Rough figures, taken from calculations and perturbed at random.

System: Pb in place of Ge or Si at the interface of Si0.5Ge0.5 on Si(001) (0.84×10¹⁴ per cm²) (remark: the alloy is an ordered stand-in); functional: approximate r²SCAN; shift of the band offsets (Si0.5Ge0.5 less Si): 0.0 eV.
Result for Al in place of Ga or In at the interface of In0.5Ga0.5P on GaAs(001) (1.56×10¹⁴ per cm²), approximate r²SCAN level, shift of the band offsets (In0.5Ga0.5P less GaAs): about 0.0 eV.
System: the oxygen interstitial defect at the interface formed by Si0.75Ge0.25 on the (001) face of silicon (at a coverage of 0.84 × 10¹⁴ atoms cm⁻²) (remark: the alloy is an ordered stand-in; a nearly equal site gives another shift); functional: approximate r²SCAN; shift of the band offsets (Si0.75Ge0.25 less Si): about 0.02 eV.
Evaluating the shift of the band offsets (Ge less Si) for O as an interstitial at the interface of Ge on Si(001) (0.84×10¹⁴ per cm²) (remark: a nearly equal site gives another shift) with approximate r²SCAN gives -0.02 eV.
In approximate r²SCAN, the shift of the band offsets (Ge less Si0.25Ge0.75) associated with the Ge/Si0.25Ge0.75(001) heterojunction with an interfacial Ge or Si atom replaced by C (at a coverage of 0.79 × 10¹⁴ atoms cm⁻²) (remark: the alloy is an ordered stand-in) is about 0.01 eV.
Estimated shift of the band offsets (Si less Si0.75Ge0.25) for Sn in place of Ge or Si at the interface of Si on Si0.75Ge0.25(001) (0.41×10¹⁴ per cm²) (remark: the alloy is an ordered stand-in) (approximate r²SCAN): about 0.02 eV.
When the Al0.25Ga0.75N/GaN(0001) heterojunction with an interfacial Cl interstitial (at a coverage of 2.85 × 10¹⁴ atoms cm⁻²) (remark: a nearly equal site gives another shift) is treated with approximate r²SCAN, the shift of the band offsets (Al0.25Ga0.75N less GaN) is 1.11 eV.
The shift of the band offsets (Si0.5Ge0.5 less Si) that approximate r²SCAN assigns to an interfacial C_Ge or C_Si defect in the Si0.5Ge0.5/Si(111) heterostructure (at a coverage of 1.95 × 10¹⁴ atoms cm⁻²) (remark: the alloy is an ordered stand-in) is about -0.08 eV.
[approximate HSE] The shift of the band offsets (GaAs less Ge) for S substituting for Ge at the interface between GaAs and the Ge(110) substrate (at a coverage of 1.46 × 10¹⁴ atoms cm⁻²) (remark: another sort of site lies lower) is 0.42 eV.
